{"compound": "amorphous Fe52Si29Al19 oxide", "method": "ML-r2SCAN+rVV10", "remark": "a learned potential made the glass", "Young modulus [GPa]": 86}
{"compound": "a-Ti38Nb11N51 (at.%)", "method": "ML-r2SCAN", "remark": "a learned potential made the glass; the modulus is about 15% above a fully relaxed glass's", "Young modulus [GPa]": 194}